Predictions of a model fitted to DFT for possibly hypothetical materials (not first-principles results).

Task: estimate the ML-DFT-PBEsol result for ZnCo7B4 (Cmmm).
Answer: phonon-limited resistivity at 300 K 41.8 μΩ cm

Q: What does ML-DFT-r2SCAN give for Rb2TiF6 (P42/mnm)?
A: The mean lattice thermal conductivity with one isotope of each element at 300 K by the Boltzmann equation in r2SCAN is 0.74 W/(m K).

Q: What does ML-HSE06 + spin-orbit coupling give for In0.1875Ga0.8125As0.25P0.75/In0.125Ga0.875P on In0.75Al0.25As(001) (remark: this method failed a lab check)?
A: The hole barrier from the first layer into the second is 0.03 eV.

Q: What does an ML model of a learned potential give for amorphous Al76Ta24 oxynitride with 19% N?
A: The density is 4.65 g/cm³.